Sc4NiHf3 in P4/mmm was studied in ML-DFT (r2SCAN), where its resistivity scaling figure of merit ρλ for the best axis equals 11.1 ×10⁻¹⁶ Ω m².

orthorhombic CrFe14Ga in Cmmm was studied in ML-DFT (r2SCAN), where its resistivity scaling figure of merit ρλ for the best axis equals 12.5 ×10⁻¹⁶ Ω m².

Within ML-DFT (r2SCAN), rhombohedral Al4Ir3RhSn3Zn in R-3m is found to have a resistivity scaling figure of merit ρλ for the best axis of 11.3 ×10⁻¹⁶ Ω m².

orthorhombic Cu2Zn in Cmcm was studied in ML-DFT (r2SCAN), where its resistivity scaling figure of merit ρλ for the best axis equals 6.9 ×10⁻¹⁶ Ω m².

Within ML-DFT (r2SCAN), AuPd6Sb in P-1 is found to have a resistivity scaling figure of merit ρλ for the best axis of 12.3 ×10⁻¹⁶ Ω m².

Within ML-DFT (r2SCAN), tetragonal Ge2NiPdZn in I-4m2 is found to have a resistivity scaling figure of merit ρλ for the best axis of 9.8 ×10⁻¹⁶ Ω m².

tetragonal Si4Y in P4/mbm was studied in ML-DFT (r2SCAN), where its resistivity scaling figure of merit ρλ for the best axis equals 14.0 ×10⁻¹⁶ Ω m².

monoclinic Ba7C32LaSc4V28 in P2_1/m was studied in ML-DFT (r2SCAN), where its resistivity scaling figure of merit ρλ for the best axis equals 20.1 ×10⁻¹⁶ Ω m².

orthorhombic AsC2Mo4 in Cmcm was studied in ML-DFT (r2SCAN), where its resistivity scaling figure of merit ρλ for the best axis equals 10.3 ×10⁻¹⁶ Ω m².

Ag9AlSn2 in P42/m was studied in ML-DFT (r2SCAN), where its resistivity scaling figure of merit ρλ for the best axis equals 11.1 ×10⁻¹⁶ Ω m².

Hf3Pt2CuZn3 in P-62m was studied in ML-DFT (r2SCAN), where its resistivity scaling figure of merit ρλ for the best axis equals 7.8 ×10⁻¹⁶ Ω m².

tetragonal HLaNbRu in P4/nmm was studied in ML-DFT (r2SCAN), where its resistivity scaling figure of merit ρλ for the best axis equals 11.7 ×10⁻¹⁶ Ω m².

Within ML-DFT (r2SCAN), trigonal BiLa2O3 in P-3m1 is found to have a resistivity scaling figure of merit ρλ for the best axis of 25.6 ×10⁻¹⁶ Ω m².

hexagonal Cd5Si3 in P6_3/mcm was studied in ML-DFT (r2SCAN), where its resistivity scaling figure of merit ρλ for the best axis equals 19.2 ×10⁻¹⁶ Ω m².

monoclinic AsBa4La in C2/c was studied in ML-r²SCAN+rVV10, where its resistivity scaling figure of merit ρλ for the best axis equals 60.3 ×10⁻¹⁶ Ω m².

Within ML-DFT (r2SCAN), Mo4B in P4/mmm is found to have a resistivity scaling figure of merit ρλ for the best axis of 9.4 ×10⁻¹⁶ Ω m².